# Estimates from a network trained on simulations for known or invented materials (not first-principles results)

With ML-r²SCAN with HSE06's shift, we obtain for amorphous Nb68Ti18Se14 oxide (remark: a learned potential made the glass; this method failed a lab check) a predicted E$_{Tauc}$ of 4.05 eV.
With ML-r²SCAN with HSE06's shift, we obtain for melt-quenched amorphous Si$_{0.41}$Ca$_{0.25}$B$_{0.19}$Al$_{0.15}$O$_{0.66}$N$_{0.61}$ (remark: a learned potential made the glass; this method failed a lab check) a predicted E$_{Tauc}$ of 4.96 eV.
With ML-r²SCAN with HSE06's shift, we obtain for melt-quenched amorphous B$_{0.59}$Si$_{0.41}$O$_{0.8}$N$_{0.6}$ (remark: a learned potential made the glass; this method failed a lab check) a predicted E$_{Tauc}$ of 5.05 eV.
Calculations on melt-quenched amorphous La$_2$O$_3$-SiO$_2$-Nb$_2$O$_5$ (molar ratio 32.4:59.2:8.5) with ML-r²SCAN with HSE06's shift (remark: a learned potential made the glass; this method failed a lab check) yield a predicted E$_{Tauc}$ of 4.94 eV.
With ML-r²SCAN with HSE06's shift, we obtain for melt-quenched amorphous Te$_{98}$In$_2$ (remark: a learned potential made the glass; this method failed a lab check) a predicted E$_{Tauc}$ of 0.47 eV.
With ML-r²SCAN with HSE06's shift, we obtain for melt-quenched amorphous Zr$_{0.68}$Hf$_{0.2}$Te$_{0.12}$O$_{1.26}$N$_{0.49}$ (remark: a learned potential made the glass; this method failed a lab check) a predicted E$_{Tauc}$ of 3.28 eV.
With ML-r²SCAN with HSE06's shift, we obtain for melt-quenched amorphous P$_{50}$S$_{43}$Se$_7$ (remark: a learned potential made the glass; this method failed a lab check) a predicted E$_{Tauc}$ of 2.19 eV.
With ML-r²SCAN with HSE06's shift, we obtain for amorphous Si57Al34B9 oxynitride with 58% N (remark: a learned potential made the glass; this method failed a lab check) a predicted E$_{Tauc}$ of 4.95 eV.
Calculations on melt-quenched amorphous Ta$_2$O$_5$-ZrO$_2$-TiO$_2$ (molar ratio 51.5:24.2:24.2) with ML-r²SCAN with HSE06's shift (remark: a learned potential made the glass; this method failed a lab check) yield a predicted E$_{Tauc}$ of 4.47 eV.
With ML-r²SCAN with HSE06's shift, we obtain for amorphous Nb56Al36Cu8 oxide (remark: a learned potential made the glass; this method failed a lab check) a predicted E$_{Tauc}$ of 4.16 eV.
Calculations on melt-quenched amorphous GeO$_2$-HfO$_2$-TiO$_2$ (32 mol% HfO$_2$ and 8 mol% TiO$_2$, balance GeO$_2$) with ML-r²SCAN with HSE06's shift (remark: a learned potential made the glass; this method failed a lab check) yield a predicted E$_{Tauc}$ of 4.75 eV.
Calculations on melt-quenched amorphous TiO$_2$-La$_2$O$_3$-GeO$_2$ (molar ratio 62.9:12.4:24.7) with ML-r²SCAN with HSE06's shift (remark: a learned potential made the glass; this method failed a lab check) yield a predicted E$_{Tauc}$ of 4.32 eV.
With ML-r²SCAN with HSE06's shift, we obtain for melt-quenched amorphous Se$_{42}$As$_{26}$Ge$_{23}$P$_9$ (remark: a learned potential made the glass; this method failed a lab check) a predicted E$_{Tauc}$ of 1.16 eV.
With ML-r²SCAN with HSE06's shift, we obtain for amorphous Si47Ti35Y18 oxide (remark: a learned potential made the glass; this method failed a lab check) a predicted E$_{Tauc}$ of 4.50 eV.
With ML-r²SCAN with HSE06's shift, we obtain for melt-quenched amorphous ZrO$_2$-BaO (molar ratio 58:42) (remark: a learned potential made the glass; this method failed a lab check) a predicted E$_{Tauc}$ of 5.18 eV.
With ML-r²SCAN with HSE06's shift, we obtain for melt-quenched amorphous WO$_3$/Ga$_2$O$_3$/GeO$_2$-doped SnO$_2$ (6.3 mol% WO$_3$, 5.8 mol% Ga$_2$O$_3$ and 5.3 mol% GeO$_2$) (remark: a learned potential made the glass; this method failed a lab check) a predicted E$_{Tauc}$ of 2.69 eV.
Calculations on melt-quenched amorphous Sb$_{50}$Si$_{50}$ with ML-r²SCAN with HSE06's shift (remark: a learned potential made the glass; this method failed a lab check) yield a predicted E$_{Tauc}$ of 0.63 eV.
Calculations on amorphous P75Y16Zr9 oxide with ML-r²SCAN with HSE06's shift (remark: a learned potential made the glass; this method failed a lab check) yield a predicted E$_{Tauc}$ of 6.26 eV.
With ML-r²SCAN with HSE06's shift, we obtain for amorphous Ta75Ni25 oxynitride with 50% N (remark: a learned potential made the glass; this method failed a lab check) a predicted E$_{Tauc}$ of 3.12 eV.
Calculations on melt-quenched amorphous In$_2$O$_3$-SiO$_2$-WO$_3$-SnO$_2$ (molar ratio 44.9:29:15.9:10.1) with ML-r²SCAN with HSE06's shift (remark: a learned potential made the glass; this method failed a lab check) yield a predicted E$_{Tauc}$ of 3.40 eV.
With ML-r²SCAN with HSE06's shift, we obtain for melt-quenched amorphous TiO$_2$-ZrO$_2$-Nb$_2$O$_5$-La$_2$O$_3$ (molar ratio 49.4:30.1:10.8:9.6) (remark: a learned potential made the glass; this method failed a lab check) a predicted E$_{Tauc}$ of 4.28 eV.
Calculations on amorphous Hf70Zr21Si9 oxynitride with 55% N with ML-r²SCAN with HSE06's shift (remark: a learned potential made the glass; this method failed a lab check) yield a predicted E$_{Tauc}$ of 3.15 eV.
With ML-r²SCAN with HSE06's shift, we obtain for melt-quenched amorphous Al$_2$O$_3$-MgO-SiO$_2$ (molar ratio 53.8:33.8:12.3) (remark: a learned potential made the glass; this method failed a lab check) a predicted E$_{Tauc}$ of 5.35 eV.
With ML-r²SCAN with HSE06's shift, we obtain for amorphous Ba63Ta37 oxide (remark: a learned potential made the glass; this method failed a lab check) a predicted E$_{Tauc}$ of 5.10 eV.
With ML-r²SCAN with HSE06's shift, we obtain for melt-quenched amorphous S$_{61}$Te$_{24}$Ge$_{15}$ (remark: a learned potential made the glass; this method failed a lab check) a predicted E$_{Tauc}$ of 1.30 eV.
Calculations on melt-quenched amorphous Sc$_2$O$_3$-HfO$_2$ (molar ratio 37:63) with ML-r²SCAN with HSE06's shift (remark: a learned potential made the glass; this method failed a lab check) yield a predicted E$_{Tauc}$ of 5.42 eV.
Calculations on amorphous Si56Zr38Hf6 oxide with ML-r²SCAN with HSE06's shift (remark: a learned potential made the glass; this method failed a lab check) yield a predicted E$_{Tauc}$ of 5.69 eV.
With ML-r²SCAN with HSE06's shift, we obtain for melt-quenched amorphous Si$_{0.82}$P$_{0.18}$O$_{0.46}$N$_{1.08}$ (remark: a learned potential made the glass; this method failed a lab check) a predicted E$_{Tauc}$ of 4.86 eV.
Calculations on melt-quenched amorphous HfO$_2$-SiO$_2$-ZrO$_2$ (25 mol% SiO$_2$ and 20 mol% ZrO$_2$, balance HfO$_2$) with ML-r²SCAN with HSE06's shift (remark: a learned potential made the glass; this method failed a lab check) yield a predicted E$_{Tauc}$ of 5.51 eV.
With ML-r²SCAN with HSE06's shift, we obtain for melt-quenched amorphous Ta$_2$O$_5$-GeO$_2$-B$_2$O$_3$-SiO$_2$ (molar ratio 36.6:40.3:12.7:10.4) (remark: a learned potential made the glass; this method failed a lab check) a predicted E$_{Tauc}$ of 5.02 eV.
Calculations on melt-quenched amorphous Si$_{0.68}$Li$_{0.19}$B$_{0.13}$O$_{0.49}$N$_{0.77}$ with ML-r²SCAN with HSE06's shift (remark: a learned potential made the glass; this method failed a lab check) yield a predicted E$_{Tauc}$ of 5.00 eV.
With ML-r²SCAN with HSE06's shift, we obtain for amorphous Si25Nb39S36 (remark: a learned potential made the glass; this method failed a lab check) a predicted E$_{Tauc}$ of 2.28 eV.